triclinic CaPtAu<sub>2</sub>Ga<sub>4</sub> [P1] was studied in ML-r²SCAN, where its plasma frequency ω<sub>p</sub> equals 4.69 eV.
tetragonal Ca<sub>8</sub>La<sub>9</sub>Y<sub>3</sub>F<sub>4</sub> [P4/mmm] was studied in ML-r²SCAN, where its plasma frequency ω<sub>p</sub> equals 2.07 eV.
orthorhombic Er<sub>3</sub>SiS [Pnma] was studied in ML-r²SCAN, where its plasma frequency ω<sub>p</sub> equals 2.13 eV.
orthorhombic Ir<sub>2</sub>CuAl<sub>8</sub> [Immm] was studied in ML-r²SCAN, where its plasma frequency ω<sub>p</sub> equals 3.94 eV.
Within ML-r2SCAN+rVV10, rhombohedral Y<sub>8</sub>Ga<sub>3</sub>PTe<sub>4</sub> [R-3m] is found to have a plasma frequency ω<sub>p</sub> of 1.86 eV.
Within ML-r²SCAN, tetragonal Co<sub>6</sub>AlGe [P4/mmm] is found to have a plasma frequency ω<sub>p</sub> of 5.79 eV.
orthorhombic Cr<sub>3</sub>NiPd<sub>2</sub>Au<sub>18</sub> [Immm] was studied in ML-r²SCAN, where its plasma frequency ω<sub>p</sub> equals 4.27 eV.
Within ML-r²SCAN, NaTi7N8 [Fm-3m] is found to have a plasma frequency ω<sub>p</sub> of 4.86 eV.
Within ML-r²SCAN, Ca2RhN2 [P-3m1] is found to have a plasma frequency ω<sub>p</sub> of 2.52 eV.
Within ML-r²SCAN, MnCu6Zn5 [Immm] is found to have a plasma frequency ω<sub>p</sub> of 6.69 eV.
tetragonal YVOSe<sub>2</sub> [P4/nmm] was studied in ML-r2SCAN+rVV10, where its plasma frequency ω<sub>p</sub> equals 2.24 eV.
Within ML-r²SCAN, Ti3Sn10PPd41 [P-3m1] is found to have a plasma frequency ω<sub>p</sub> of 2.31 eV.
Within ML-r²SCAN, triclinic La<sub>3</sub>MgBeMo<sub>2</sub>N<sub>7</sub> [P1] is found to have a plasma frequency ω<sub>p</sub> of 1.06 eV.
Within ML-r2SCAN, from the Fermi surface, NaPd3H [Amm2] is found to have a mean plasma energy ħω_p of 4.60 eV.
tetragonal TcMoNi<sub>14</sub> [P4/mmm] was studied in ML-r²SCAN, where its plasma frequency ω<sub>p</sub> equals 2.90 eV.
tetragonal MoCrRu<sub>4</sub>ZnAl [P4/mmm] was studied in ML-r²SCAN, where its plasma frequency ω<sub>p</sub> equals 3.24 eV.
P2La3NiGa4 [P-4m2] was studied in ML-r²SCAN, where its plasma frequency ω<sub>p</sub> equals 2.94 eV.
Within ML-r²SCAN, tetragonal MnPt<sub>5</sub>Sc [P4/mmm] is found to have a plasma frequency ω<sub>p</sub> of 4.95 eV.
cubic WMnFeGa [F-43m] was studied in ML-r²SCAN, where its plasma frequency ω<sub>p</sub> equals 2.23 eV.
Within ML-r²SCAN, cubic Ti<sub>6</sub>Al<sub>2</sub>C [Fm-3m] is found to have a plasma frequency ω<sub>p</sub> of 2.03 eV.
Within ML-r²SCAN, cubic Mn<sub>2</sub>CrSi [Fm-3m] is found to have a plasma frequency ω<sub>p</sub> of 3.82 eV.
Within ML-r²SCAN, CrFe2Zn [Cmmm] is found to have a plasma frequency ω<sub>p</sub> of 4.49 eV.
tetragonal Mn<sub>6</sub>FeIr [P4/mmm] was studied in ML-r²SCAN, where its plasma frequency ω<sub>p</sub> equals 3.44 eV.
Within an ML model of the bands' velocities (r2SCAN, with PBEsol's spin-orbit correction), hexagonal Hf<sub>9</sub>Mo<sub>4</sub>Fe [P6<sub>3</sub>/mmc] is found to have an intraband plasma energy at the r2SCAN level of 1.92 eV.